Neural-network predictions for known or invented materials (not simulated directly)

Calculations on triclinic NaH43C23S2O10 in P-1 with ML-DD-r2SCANH with spin-orbit coupling yield a predicted VBM–CBM gap of 7.4 eV.

With ML-GW (G0W0 from r2SCAN), we obtain for MnVSbO6 in P21/c a predicted VBM–CBM gap of 1.7 eV.

With ML-HSE06, we obtain for tetragonal Cs2VBr5 in I4mm a predicted VBM–CBM gap of 2.8 eV.

With ML-HSE06, we obtain for monoclinic vanadium oxytrifluoride in P21/c a predicted VBM–CBM gap of 5.3 eV.

With ML-HSEsol, we obtain for monoclinic CaFe2SnN4 in Pc a predicted VBM–CBM gap of 2.4 eV.

With ML-HSE06, we obtain for ScAu6Sn in C2/m a predicted VBM–CBM gap of 0.0 eV.

With ML-HSE06, we obtain for KRhSe2 in R-3m a predicted VBM–CBM gap of 1.6 eV.

Calculations on PrMg2ZnP3 in I41/a with ML-HSE06 (remark: 4f levels left out) yield a predicted VBM–CBM gap of 1.2 eV.